Estimates, from a fitted model

# ML-estimated band-gap energy [electronvolts]; ML-estimated enthalpy of formation from the elements [eV per atom]; ML-estimated static dielectric constant; ML-estimated Debye temperature [K]
PrSCl 2.94 -2.56 14 280
Ga0.9Co0.1N 2.89 -0.64 11 584
Na2CoS2 1.86 -1.01 9 283
FeMn0.04Al1.96O4 3.20 -2.92 10 691
Cd0.7Ca0.3O 3.04 -1.93 16 389
SrDy2MnO5 2.86 -3.31 19 383
La4S1.5N2O1.5 2.41 -2.58 21 280
Zr0.97S0.03O2 5.33 -3.76 22 578
Ag3Ge0.6Bi0.4S4 (I-42m) 1.23 -0.22 13 184
Rb2NaBiCl6 (Fm-3m) 3.18 -1.73 11 180
Te0.1Bi9S5.9O7.5 1.24 -0.90 150 210
CaReH9 3.81 -0.20 9 371
SnTi0.96Hf0.04Se3 0.62 -0.90 43 196
Cs2NiC2 2.21 -0.01 11 172
Rb2Tl2SnS4 2.40 -0.83 13 143
Rb2V3O9 2.09 -2.40 14 314
LaH2.6Cl0.4 3.06 -0.97 13 352
Na4Sr3Zr4S5F16 4.06 -3.34 9 337
Ca2ZnAs2 (Cmc2_1) 1.50 -1.05 16 327
K3TaO4 4.66 -2.51 8.0 262
Sr4InAgS6 2.71 -1.75 12 271
Cs0.7Rb0.3Tl0.89Cl3 2.59 -1.51 9 130
Gd3.8Sc0.2S6 2.34 -2.32 20 288
Sr2EuSbO6 3.19 -2.94 18 405